* RbReO₃S (space group P2₁/c): ML-hybrid DFT (HSE06) R (below E_g) 0.0661
* NaBiSeS (space group R3m): ML-DFT (r2SCAN) R (below E_g) 0.238
* SbOBr₃ (space group P4̄2₁m): ML-r2SCAN and r2SCAN+rVV10 R (below E_g) 0.109
* Rh2TiMoO8 (space group I-4): ML-hybrid DFT (HSE06) R (below E_g) 0.244
* Sr₂Ag₂NpSe₅ (space group C2/m): ML-hybrid DFT (HSE06) R (below E_g) 0.198
* Na₇In₃Se₈ (space group P1̄): ML-hybrid DFT (HSE06) R (below E_g) 0.132
* Ra3V2S8 (space group R-3m): ML-hybrid DFT (HSE06) R (below E_g) 0.163
* Cs₃CuO₃ (space group P2₁/c): ML-DFT (r2SCAN) R (below E_g) 0.111
* Fe(TeO₄)(OH) (space group C2/c): ML-hybrid DFT (HSE06) R (below E_g) 0.107
* Na₂₆YNb₇O₃₂ (space group P1): ML-hybrid DFT (HSE06) R (below E_g) 0.070
* HoAgTe2 (space group P4/nmm): ML-r2SCAN and r2SCAN+rVV10 R (below E_g) 0.274
* YFeSeS (space group P3m1): ML-hybrid DFT (HSE06) R (below E_g) 0.221
* InGeSe₃ (space group P3̄1m): ML-r2SCAN and r2SCAN+rVV10 R (below E_g) 0.232
* ScGa7N8 (space group Cm): ML-DFT (r2SCAN) R (below E_g) 0.166
* orthorhombic Al₂Mo₃O₁₂: ML-r2SCAN and HSE06 R (below E_g) 0.068
* MgNiW₂O₈ (space group P1): ML-hybrid DFT (HSE06) R (below E_g) 0.117